ML estimates for known or invented materials (not calculations)

With ML-r2SCAN+rVV10, we obtain for Cd(CH4N2O)2(OCN)2 (P-1) an E_f of -0.45 eV atom⁻¹.

With ML-r2SCAN+rVV10, we obtain for InSc3Se2 (C2/m) a bulk modulus K of 73 GPa.

Calculations on Pm-3m YbIn(110) on Fm-3m CdF2(110) with ML-r2SCAN+rVV10 with HSE06 band edges (remark: this method failed a lab check) yield a Schottky barrier to the conduction band of -0.03 eV.

Calculations on Zr2CoIrSb2 (Pm) with ML-r2SCAN yield a m_h* of 0.97 m_e.

Calculations on Cd4OF6 (P1) with ML-r2SCAN yield a m_h* of 7.9 m_e.

With ML-r2SCAN, we obtain for Ca2ScAu4Si3 (P-4m2) an E_f of -0.63 eV atom⁻¹.

With ML-r2SCAN+rVV10 with HSE06 band edges, we obtain for Ta3N5(011) (pseudobrookite type) covered by NiAl(110) a Schottky barrier to the conduction band of 0.17 eV.

With ML-r2SCAN+rVV10 with HSE06 band edges, we obtain for orthorhombic TlAgTe(001) on top of tetragonal InGaAs2(100) [zincblende (110)] a VBO (film − the substrate) of -0.09 eV.

Calculations on Rb2Rh2CeS6 (C2/m) with ML-r2SCAN yield a CBM effective mass of 12.1 m_e.

With ML-HSE06, we obtain for amorphous As54Se46 (remark: a learned potential made the glass) a predicted electronic gap not counting tail states of 2.04 eV.

Calculations on calcium hydroxide (Ca(OH)2) (C2/c) with ML-r2SCAN yield a static dielectric constant κ of 9.3.

Calculations on In0.0625Al0.6875Ga0.25N/AlxGa1−xN (x = 0.5), pseudomorphic on GaN(10−10) with ML-HSE06 with spin–orbit coupling (remark: this method failed a lab check) yield a VBO (first layer − the second layer) of -0.08 eV.

Calculations on K2P2O6 (Immm) with ML-HSE06 yield a predicted electronic band gap of 6.80 eV.

Calculations on Si6H6BiI4N3 (P-1) with ML-HSE06 yield a predicted electronic band gap of 2.30 eV.

With ML-r2SCAN with HSE06 band edges, we obtain for a Si-on-O substitution (SiO) in SrNb2O4 (Pbcm) (remark: further charges may be stable) a trap level E_t − E_v (0/-1) of 0.50 eV.

With ML-r2SCAN, we obtain for BaCa2In5PtRh2 (P2/m) a rigidity modulus of 28.2 GPa.

With ML-r2SCAN+U, we obtain for Ba3V2CrSi4O16 (Cm) a predicted electronic band gap of 1.04 eV.

Calculations on largely disordered Sr3Al on amorphous Al2O3 with 7 O/nm² between them with ML-r2SCAN (remark: a learned potential made the glass; this method failed a lab check) yield an effective metal work function of 3.12 eV.

Calculations on the (0001) facet of Th5CdGe4 (R3m) with an ML model of the study of adsorption in HSE06+D4 (starting from r2SCAN's structures) yield an energy change on nitrogen adsorption using the HSE06 hybrid functional with Grimme's D4 dispersion of -2.65 eV.

With ML-HSE06, we obtain for an Al-on-Be substitution (AlBe) in MnBeGe2O6 (C2/c) (remark: further charges may be stable) a trap level E_t − E_v (+1/0) of 3.37 eV.

Calculations on Ca2TcNiGe4 (Amm2) with ML-r2SCAN yield a predicted electronic band gap of 0.00 eV.

With ML-r2SCAN, we obtain for a HfNi2Ga/CdZnTe2(001) stack an energy per unit interface area of 0.57 J/m2.

Calculations on zirconium magnesium molybdate (MgZrMo3O12) (Pna21) with ML-DD-r2SCANH with spin-orbit coupling yield a predicted electronic band gap of 6.63 eV.

With ML-r2SCAN+rVV10, we obtain for BaAgB3S6 (Cc) (at T = 300 K) a κ_L (isotopically pure) of 0.59 W/(m K).